According to ML-hybrid DFT (HSE06), OSiU in P4/nmm, No. 129 has an estimated band gap of 0.00 eV.
At the ML-hybrid DFT (HSE06) level, Na3Sr2PaTe6 in C2/m shows an estimated band gap of 2.12 eV.
At the ML-hybrid DFT (HSE06) level, AuGa2In3Te8 in P-42m, No. 111 shows an estimated band gap of 1.07 eV.
According to ML-evGW0, AsMgPSn in Cc, No. 9 has an estimated band gap of 1.92 eV.
According to ML-DD-RSH-CAM with spin-orbit coupling, Hg2MgS4Zn in I-42m, No. 121 has an estimated band gap of 2.37 eV.
According to ML-DD-r2SCANH with spin-orbit coupling, Al6SrTe10 in P-1, No. 2 has an estimated band gap of 2.70 eV.
According to ML-HSE06+D3, Br2O3Ra4 in Ccce, No. 68 has an estimated band gap of 3.47 eV.
According to ML-hybrid DFT (HSE06), GaK2NaSb2 in Ibam, No. 72 has an estimated band gap of 1.19 eV.